Crystal, Symmetry, System, Method, Remark, Charge-state transition level (+1/0) referenced to the VBM [eV]
SrGa(BO3)F2, P63/m, point defect N_O, ML-HSE06, further charges may be stable, 1.46
Ca3Ga2P4, C2/c, La on Ca's site, ML-r²SCAN with HSE06 band edges, further charges may be stable, 1.53
Cs4Mg3H10, Cmce, Tb on Mg's site, ML-r²SCAN with HSE06 band edges, further charges may be stable; 4f levels left out, 3.04
Gd3TaTi3Nb2O18, P3121, Ti on Ta's site, ML-HSE06, further charges may be stable, 0.83
ordered Hg0.25Cd0.75Se, Pmn21, point defect F_Se, ML-r²SCAN+rVV10 with HSE06 band edges, further charges may be stable, 1.12
Na20Sb4Mo3WSe32, P212121, point defect Se_i, ML-r²SCAN+rVV10 with HSE06 band edges, further charges may be stable, 0.47
BaPt2S3, P41212, F on S's site, ML-DD-RSH-CAM, further charges may be stable, 1.47
Ba4MgSi2N6, Fddd, point defect C_N, ML-DD-RSH-CAM, further charges may be stable, 0.45
Cu2In2Se3S, C2, Zn on Cu's site, ML-r²SCAN with HSE06 band edges, further charges may be stable, 0.87
BiAl7N8, Cm, point defect W_Bi, ML-HSE06, further charges may be stable, 2.22
ordered In0.2Al0.8P, Imm2, point defect P_i, ML-r²SCAN with HSE06 band edges, further charges may be stable, 1.18
RhP2, P21/c, point defect S_P, ML-HSE06, further charges may be stable, 0.76
PtGe3P2, P1, P vacancy, ML-HSE06, further charges may be stable, 0.15
ScTa3O9, C2/m, point defect Sc_i, ML-HSE06, further charges may be stable, 4.32
Ba2CuNbO6, Fm-3m, point defect O_i, ML-r²SCAN with HSE06 band edges, further charges may be stable, 0.89
SrLaYO4, Pnma, point defect V_O, ML-r²SCAN with HSE06 band edges, further charges may be stable, 4.26
MgAl2C2, P-3m1, point defect P_C, ML-HSE06, further charges may be stable, 2.46
RhSbSe, P213, point defect F_Se, ML-r²SCAN with HSE06 band edges, further charges may be stable, 1.11
TaSbO5, P-1, point defect W_Ta, ML-HSE06, further charges may be stable, 3.34
Lu3AlO6, Cmc21, point defect Cu_Lu, ML-DD-RSH-CAM, further charges may be stable, 0.96
YVO4, Cmcm, point defect v_Y, ML-r²SCAN with HSE06 band edges, further charges may be stable, 1.35
ZrGe2N4, P-3m1, N vacancy, ML-HSE06, further charges may be stable, 2.16
BaSr3Mo4O16, P21, Li on Sr's site, ML-r²SCAN with HSE06 band edges, further charges may be stable, 1.04
BaSc2Se4, Pnma, point defect Ba_Se, ML-DD-RSH-CAM, further charges may be stable, 1.91
HgRh2Se4, Fd-3m, point defect Cl_Se, ML-r²SCAN with HSE06 band edges, further charges may be stable, 0.93
Rb2O, P-6m2, point defect H_O, ML-r²SCAN with HSE06 band edges, further charges may be stable, 2.15
Dy2O3, P-3m1, point defect F_O, ML-HSE06, further charges may be stable; 4f levels left out, 5.38
La3Cu3Bi4, I-43d, point defect Zr_La, ML-DD-RSH-CAM, further charges may be stable, 0.44
NaBiSe2, R-3m, interstitial H, ML-HSE06, further charges may be stable, 1.49
RbLaTe2O8, C2/c, point defect Te_i, ML-DD-RSH-CAM, further charges may be stable, 4.24
Mg2NbN3, Cmc21, point defect Al_Mg, ML-HSE06, further charges may be stable, 3.32
K3Ag3P2, R-3m, Sm on Ag's site, ML-DD-RSH-CAM, further charges may be stable; 4f levels left out, 1.35